Estimates from a network trained on simulations for possibly hypothetical materials (not simulated directly):

NiAl2Br8 in C2/c
functional: ML-r²SCAN+U+rVV10
effective mass (holes): 6 m_e

Sc₂GeAs in P4/mmm
functional: ML-r2SCAN
shear modulus of elasticity: 37 GPa

CoAuGa in P63/mmc
functional: ML-r2SCAN
heat of formation: 0.0 eV/atom

amorphous Mg₀.₆Sn₀.₄O₁.₄/GaN stack
functional: ML-r²SCAN with hybrid band edges
remark: a learned potential made the glass; this method failed a lab check
conduction-band offset (Mg₀.₆Sn₀.₄O₁.₄ minus GaN): -0.4 eV

LaScO3 in Pnma, La migration by the vacancy mechanism, charge: 3, path: the easiest
functional: ML-HSE06 on a learned potential's paths
migration barrier: 3.4 eV

SrAgSb in Pnma, Rh on Sr's site
functional: ML-r²SCAN with HSE06 band edges
remark: further charges may be stable
(+/0) CTL above the VBM: 0.0 eV

CoPd electrode on amorphous ZrO₂
functional: ML-r2SCAN
remark: a learned potential made the glass; this method failed a lab check
EWF: 4.7 eV

defect spinel Zn₂Ti₃O₈
functional: ML-HSE06
heat of formation: -2.7 eV/atom